compound & symmetry & system & method & remark & result \\
\hline
Mg$_{2}$Ga$_{2}$PN$_{5}$ & I2$_{1}$2$_{1}$2$_{1}$, No. 24 & - & ML-r²SCAN+rVV10 & - & mean electron mass 0.33 electron masses \\
amorphous Ge46Si14Te40 & - & - & ML-r2SCAN & a learned potential made the glass & static dielectric constant 21.7 \\
Zr$_{16}$Co$_{9}$Ni$_{3}$PtRh$_{3}$ & P2/m, No. 10 & - & ML-r2SCAN & - & shear modulus 56 GPa \\
In4GaSe2S & P2/m & - & ML-r2SCAN & - & plasma frequency 4.41 eV \\
YbNi2Ir2 & I4/mmm & - & ML-r2SCAN & without LO-TO splitting & top optical phonon 258 cm⁻¹ \\
SmVS$_{4}$ & I4$_{1}$/amd, No. 141 & - & ML-r2SCAN & without LO-TO splitting & top optical phonon 512 cm⁻¹ \\
two-layer V$_{2}$RhS$_{4}$ slab & - & - & ML-r²SCAN+rVV10 & this method failed a lab check & work of separation 0.418 J/m² \\
MnTiO$_{3}$(10$\bar{1}$4) deposited on ZnAs(001) & - & - & ML-r²SCAN+rVV10 & this method failed a lab check & work of separation 0.75 J/m² \\
CaCoF5 & P21/c & - & ML-r²SCAN+U & without LO-TO splitting & top optical phonon 612 cm⁻¹ \\
C14H13Cl2NO4 & P-1 & - & ML-r²SCAN+rVV10 & - & hole mass 10.4 m_e \\
NaLaS$_{2}$ & R$\bar{3}$m, No. 166 & (11$\bar{2}$3) slab, from the bulk band edges & ML-r2SCAN & - & ionization potential 5.26 eV \\
Sc$_{2}$S$_{3}$ & P$\bar{1}$, No. 2 & F on the S site, in the growth that favours it most & ML-r²SCAN with HSE06 band edges & further charges may be stable & formation energy with Fermi level in mid gap 0.27 eV \\
NdZrIn$_{5}$ & P4/mmm, No. 123 & indium–zirconium anti-site defect pair, charge: 0 & ML-r2SCAN & - & energy to exchange two nearby atoms 1.66 eV \\
a-La$_{2}$O$_{3}$-HfO$_{2}$-Y$_{2}$O$_{3}$ (molar ratio 40.3:50.7:9) & - & - & ML-r²SCAN+rVV10 & a learned potential made the glass & formation energy -3.76 eV/atom \\
a-Sb$_{36}$Se$_{28}$Te$_{27}$Ge$_{9}$ & - & - & ML-r²SCAN with HSE06's shift & a learned potential made the glass; this method failed a lab check & estimated Tauc gap 0.83 eV \\
RuO$_{2}$(101)/cubic HfO$_{2}$(111) contact & - & - & ML-r²SCAN+rVV10 with HSE06 band edges & this method failed a lab check & electron barrier 3.08 eV \\
Lu$_{2}$ZrSc$_{2}$B$_{12}$Rh & P1, No. 1 & (0 1 0) slab & ML-r2SCAN & - & work function 4.08 eV \\
P21/c HfO2(11-1) on Pbam Ca2SnO4(101) & - & - & ML-r²SCAN+rVV10 & this method failed a lab check & work of separation 1.61 J/m² \\
amorphous B$_{2}$O$_{3}$-doped Al$_{2}$O$_{3}$ (14 mol% B$_{2}$O$_{3}$) & - & - & ML-r²SCAN+rVV10 & a learned potential made the glass & density 3.04 g/cm³ \\
Li(110) deposited on cubic ZnS(100) & - & - & ML-r²SCAN+rVV10 & this method failed a lab check & work of separation 1.95 J/m² \\
amorphous Ge33Te52Se15 & - & - & ML-r²SCAN+rVV10 & a learned potential made the glass & formation energy 0.01 eV/atom \\
Ca7Si7Se8N44 & Amm2 & - & ML-r²SCAN+rVV10 & - & energy of formation -0.44 eV per atom \\
Fm-3m Ag(100) on P63/mmc BaAgP(11-20), fit 2 & - & - & ML-r²SCAN+rVV10 & this method failed a lab check & work of separation 1.37 J/m² \\
P-4m2 AlInAs2(100) [zincblende (110)] on P212121 GeF2(011) & - & - & ML-r²SCAN+rVV10 with HSE06 band edges & - & valence offset (film less substrate) 2.09 eV \\
Li$_{2}$PtRh$_{2}$O$_{6}$ & C2/m, No. 12 & - & ML-r2SCAN & - & mean electron mass 2.04 electron masses \\
a-SiO$_{2}$/a-HfO$_{2}$ (oxide layer: 50% Ga + 50% Tc) & - & - & ML-r2SCAN & a learned potential made the glass; this method failed a lab check; the HfO2 is largely crystalline & threshold shift -0.064 V \\
KNa4FeO4 & Pbca & - & ML-r²SCAN+U and HSE06 & - & electronic permittivity 2.81 \\
ZrO$_{2}$ with a largely disordered LuTi overlayer & - & - & ML-r2SCAN & a learned potential made the glass & unrelaxed work of separation 5.19 J/m² \\
Imm2 Cu2SnTe3(010) on I4/mmm Ba2PbO4(001) & - & - & ML-r²SCAN+rVV10 with HSE06 band edges & this method failed a lab check & electron barrier 0.25 eV \\
KAgUTe$_{3}$ & Cmcm, No. 63 & - & ML-r²SCAN+rVV10 & - & mean electron mass 3.6 electron masses \\
C$_{13}$H$_{9}$Cl$_{2}$N$_{5}$O$_{2}$S & P$\bar{1}$, No. 2 & - & ML-r²SCAN+rVV10 & - & estimated band gap 2.69 eV \\
Sb6O & C2/c & (001) surface & ML-r2SCAN & - & surface energy 0.13 J/m² \\